# Learned estimates of DFT results for real and hypothetical materials

We ran ML-HSE06 + spin-orbit coupling on the CdS–InP$_{0.75}$As$_{0.25}$ heterointerface, pseudomorphic on InP(001) (remark: this method failed a lab check) and found that its valence-band edge of CdS above that of InAs$_{0.25}$P$_{0.75}$ is -1.1 eV. We ran ML-HSE06 + spin-orbit coupling on the Al$_{0.75}$Ga$_{0.25}$As$_{0.25}$Sb$_{0.75}$–Ga$_{0.4375}$In$_{0.5625}$P heterointerface, pseudomorphic on InP(110) (remark: this method failed a lab check) and found that its valence-band edge of Al$_{0.75}$Ga$_{0.25}$As$_{0.25}$Sb$_{0.75}$ above that of In$_{0.5625}$Ga$_{0.4375}$P is 0.7 eV. When the GaAs–Ge$_{0.8125}$Si$_{0.1875}$ heterointerface, pseudomorphic on InP(110) is calculated with ML-HSE06 + spin-orbit coupling (remark: this method failed a lab check), the valence-band edge of GaAs above that of Si$_{0.1875}$Ge$_{0.8125}$ is -0.4 eV. We ran ML-HSE06 + spin-orbit coupling on the In$_{0.3125}$Ga$_{0.6875}$As$_{0.25}$Sb$_{0.75}$–Ga$_{0.625}$Al$_{0.375}$Sb heterointerface, pseudomorphic on InP(001) (remark: this method failed a lab check) and found that its valence-band edge of In$_{0.3125}$Ga$_{0.6875}$As$_{0.25}$Sb$_{0.75}$ above that of Al$_{0.375}$Ga$_{0.625}$Sb is 0.1 eV. When AlAs/Hg0.25Mg0.75S on GaAs(001) is calculated with ML-HSE06 + spin-orbit coupling (remark: this method failed a lab check), the valence-band edge of AlAs above that of Hg$_{0.25}$Mg$_{0.75}$S is 1.4 eV. We ran ML-HSE06 + spin-orbit coupling on Hg0.3125Mg0.6875Te/Hg0.625Cd0.375Te on MgTe(001) (remark: this method failed a lab check) and found that its valence-band edge of Hg$_{0.3125}$Mg$_{0.6875}$Te above that of Hg$_{0.625}$Cd$_{0.375}$Te is -0.6 eV. We ran ML-HSE06 + spin-orbit coupling on the Ga$_{0.25}$In$_{0.75}$P–Ga$_{0.0625}$In$_{0.9375}$P heterointerface, pseudomorphic on MgS(110) (remark: this method failed a lab check) and found that its valence-band edge of In$_{0.75}$Ga$_{0.25}$P above that of In$_{0.9375}$Ga$_{0.0625}$P is -0.1 eV. We ran ML-HSE06 + spin-orbit coupling on Si0.65625Ge0.34375/Ge0.90625Sn0.09375 on Si0.28125Ge0.71875(110) (remark: this method failed a lab check) and found that its valence-band edge of Si$_{0.65625}$Ge$_{0.34375}$ above that of Ge$_{0.90625}$Sn$_{0.09375}$ is -0.8 eV. When the MgSe$_{0.125}$S$_{0.875}$–Ga$_{0.75}$Al$_{0.25}$As heterointerface, pseudomorphic on AlAs(001) is calculated with ML-HSE06 + spin-orbit coupling (remark: this method failed a lab check), the valence-band edge of MgS$_{0.875}$Se$_{0.125}$ above that of Al$_{0.25}$Ga$_{0.75}$As is -2.2 eV. When Hg0.3125Mg0.6875S0.75Se0.1875Te0.0625/In0.5Ga0.5As0.9375P0.0625 on In0.625Al0.375As(001) is calculated with ML-HSE06 + spin-orbit coupling (remark: this method failed a lab check), the valence-band edge of Hg$_{0.3125}$Mg$_{0.6875}$S$_{0.75}$Se$_{0.1875}$Te$_{0.0625}$ above that of In$_{0.5}$Ga$_{0.5}$As$_{0.9375}$P$_{0.0625}$ is -1.2 eV. When the In$_{0.9375}$Ga$_{0.0625}$As$_{0.75}$P$_{0.25}$–Ge heterointerface, pseudomorphic on Ge(110) is calculated with ML-HSE06 + spin-orbit coupling (remark: this method failed a lab check), the valence-band edge of In$_{0.9375}$Ga$_{0.0625}$As$_{0.75}$P$_{0.25}$ above that of Ge is -0.3 eV. When the Ga$_{0.4375}$In$_{0.5625}$As–Al$_{0.875}$Ga$_{0.125}$As$_{0.125}$Sb$_{0.875}$ heterointerface, pseudomorphic on GaAs(001) is calculated with ML-HSE06 + spin-orbit coupling (remark: this method failed a lab check), the valence-band edge of In$_{0.5625}$Ga$_{0.4375}$As above that of Al$_{0.875}$Ga$_{0.125}$As$_{0.125}$Sb$_{0.875}$ is -0.5 eV. We ran ML-HSE06 + spin-orbit coupling on InAs0.3125P0.6875/Al0.375Ga0.625As0.5625Sb0.4375 on In0.375Al0.625As(001) (remark: this method failed a lab check) and found that its valence-band edge of InAs$_{0.3125}$P$_{0.6875}$ above that of Al$_{0.375}$Ga$_{0.625}$As$_{0.5625}$Sb$_{0.4375}$ is -0.4 eV. We ran ML-HSE06 + spin-orbit coupling on the Cd$_{0.625}$Zn$_{0.375}$Se–Al$_{0.5}$Ga$_{0.5}$As$_{0.375}$Sb$_{0.625}$ heterointerface, pseudomorphic on InP(001) (remark: this method failed a lab check) and found that its valence-band edge of Zn$_{0.375}$Cd$_{0.625}$Se above that of Al$_{0.5}$Ga$_{0.5}$As$_{0.375}$Sb$_{0.625}$ is -1.2 eV. When the Ga$_{0.5}$In$_{0.5}$P–Mg$_{0.9375}$Cd$_{0.0625}$S heterointerface, pseudomorphic on Ge(110) is calculated with ML-HSE06 + spin-orbit coupling (remark: this method failed a lab check), the valence-band edge of In$_{0.5}$Ga$_{0.5}$P above that of Cd$_{0.0625}$Mg$_{0.9375}$S is 2.0 eV. We ran ML-HSE06 + spin-orbit coupling on the AlP$_{0.0625}$As$_{0.9375}$–Ga$_{0.6875}$Al$_{0.3125}$Sb heterointerface, pseudomorphic on In$_{0.25}$Al$_{0.75}$As(001) (remark: this method failed a lab check) and found that its valence-band edge of AlAs$_{0.9375}$P$_{0.0625}$ above that of Al$_{0.3125}$Ga$_{0.6875}$Sb is -1.4 eV.